# Values estimated by a neural network for possibly hypothetical materials (not first-principles results)

formula & symmetry & case & functional & result \\
\hline
TbErAg2Se4 & P21212 & temperature: 300 & ML-r2SCAN+rVV10 & mean lattice thermal conductivity with one isotope of each element at 300 K by the Boltzmann equation in r2SCAN 0.72 W/(m K) \\
HgZn2BeTe4 & P1 & at 300 K & ML-DFT-r2SCAN & isotopically pure lattice thermal conductivity 3.09 W/(m K) \\
Na2O5Si2 & Cmme & at a temperature of 300 K & ML-r2SCAN+U & isotopically pure lattice thermal conductivity 3.5 W/(m K) \\
In2S3ScSiTe3 & C2 & at a temperature of 300 K & ML-r2SCAN+rVV10 & isotopically pure lattice thermal conductivity 1.60 W/(m K) \\
ordered BeSn0.5Ge0.5As2 & I-4 & at a temperature of 300 K & ML-DFT-r2SCAN & isotopically pure lattice thermal conductivity 31.4 W/(m K) \\
ordered Sn0.25Ge0.75S & Pm & at a temperature of 300 K & ML-DFT-r2SCAN & isotopically pure lattice thermal conductivity 3.23 W/(m K) \\
Ba2S2SiTe2 & P21/m & at a temperature of 300 K & ML-r2SCAN+rVV10 & isotopically pure lattice thermal conductivity 1.33 W/(m K) \\
F3MgRb & P63/mmc & at a temperature of 300 K & ML-r2SCAN+rVV10 & isotopically pure lattice thermal conductivity 5.2 W/(m K) \\
AuLa3S7Si & P63 & at a temperature of 300 K & ML-DFT-r2SCAN & isotopically pure lattice thermal conductivity 2.33 W/(m K) \\
BGa9O18ZnZr & P63/m & - & ML-DFT-r2SCAN & mean lattice thermal conductivity with one isotope of each element at 300 K by the Boltzmann equation in r2SCAN 4.3 W/(m K) \\
CuO5Sr4 & P42/mmc & - & ML-DFT-r2SCAN & mean lattice thermal conductivity with one isotope of each element at 300 K by the Boltzmann equation in r2SCAN 6.6 W/(m K) \\
Al2S4Sr & I422 & at a temperature of 300 K & ML-r2SCAN+rVV10 & isotopically pure lattice thermal conductivity 4.5 W/(m K) \\